Approximate values from a learned model for real and hypothetical materials (not calculations)

At the ML-r2SCAN with HSE06's shift level, non-crystalline AsTeS (atomic ratio As:Te:S = 14:42:44) (remark: a learned potential made the glass; this method failed a lab check) shows an estimated Tauc gap energy ET of 0.82 eV.

At the ML-r2SCAN0 level, Ca2BeO3 (space group Cmcm) (remark: without LO-TO splitting) shows a top zone-centre optical mode of 962 1/cm.

According to ML-r2SCAN meta-GGA, a (100) slab of HgAl2Se4 (space group I-4) has a γ_surf of 0.48 J/m^2.

According to ML-r2SCAN meta-GGA, a (105) slab of GdMg4 (space group Imma) has an E_vac − EF of 3.58 eV.

At the ML-r2SCAN meta-GGA level, Hf2Mn3Co (space group R-3m) shows an ωp of 3.00 eV.

At the ML-r2SCAN with HSE06's shift level, amorphous Sn68Si32 oxide (remark: a learned potential made the glass; this method failed a lab check) shows an estimated Tauc gap energy ET of 2.96 eV.

According to ML-r2SCAN+rVV10, Sc2TiMn2Al (space group R3m) has an estimated electronic band gap of 0.00 eV.

At the ML-RPBE level, a (10-14) slab of SrSn(BO3)2 (space group R-3) shows a DFT-RPBE OH adsorption energy of 1.53 eV.

At the ML-r2SCAN meta-GGA level, MgHf2Zr3N6 (space group C2/m) shows an estimated electronic band gap of 0.00 eV.

At the ML-r2SCAN meta-GGA level, Y2HfZrAs4 (space group P2/m) shows a shear modulus μ of 65 GPa.

At the ML-r2SCAN meta-GGA level, amorphous SiO2/HfO2 with an oxide layer of 50% Ce and 50% Gd (remark: a learned potential made the glass; this method failed a lab check; the HfO2 is largely crystalline) shows a shift in threshold voltage of -0.475 V.

At the ML-r2SCAN meta-GGA level, Sr solute in Cu at 450 K shows a ΔG_seg (bulk → GB) of -1.99 eV.